Estimates, from a fitted model

Columns: ML-estimated bulk modulus [gigapascals]; ML-estimated Debye temperature [kelvins]
F4 Rb1 Yb1: 49 278
Rb3Ce2Cr3Te4Se6: 33 182
Ni6 O1: 190 431
Ga1 O4 Rh1 Sn1: 170 439
Yb$_{0.03}$Tm$_{0.97}$SiNi: 120 332
MnTe$_{0.4}$S$_{0.6}$: 49 229
Al1 As4 S8: 16 209
Se3 Sn1 Tl1: 23 148